# Surrogate-model predictions for materials that may not exist (not first-principles results)

With ML-r2SCAN, we obtain for a dilute Ir solute in Hf (space group P63/mmc) a heat of solution from its element of -0.38 eV. Calculations on the Nb_Mn–Mn_Nb double antisite in MnNbO6Zr (space group P4_2nm) (charge: 0) with ML-r2SCAN+U yield an energy to exchange two nearby atoms of 0.08 eV. With ML-r2SCAN, we obtain for a (11-1)-oriented surface of FO3SeTb (space group P2_1/m) (remark: 4f levels left out) an ionization energy of 6.65 eV. With ML-RPBE, we obtain for a (100)-oriented surface of Li2PdSn2 (space group I4_1/amd) an adsorption energy of CO by RPBE of -0.52 eV.